Machine-learning estimates, not calculations

estimated r2SCAN+rVV10 gives the Ti3InN(111)/Pt(110) interface a work of separation of 5.38 J/m².

estimated r2SCAN+rVV10 predicts that the Cu2WS4(001)/Bi2TeO5(100) interface has a work of separation of 0.27 J/m².

estimated r2SCAN+rVV10 gives the GeSe(100)/LaCuO2(01-12) interface a work of separation of 0.62 J/m².

estimated r2SCAN+rVV10 predicts that the PrH2(111)/Ru(10-10) interface has a work of separation of 3.33 J/m².

estimated r2SCAN+rVV10 predicts that the Er(10-11)/Al(110) interface has a work of separation of 2.64 J/m².

estimated r2SCAN+rVV10 predicts that the LaMg(111)/MnPd(001) interface has a work of separation of 2.58 J/m².

estimated r2SCAN+rVV10 predicts that Pm-3m LaCd(100) on P6/mmm TaB2(0001) has a work of separation of 3.83 J/m².

estimated r2SCAN+rVV10 predicts that the GeSb2Te4(0001)/PbTi3O7(001) interface has a work of separation of 0.3 J/m².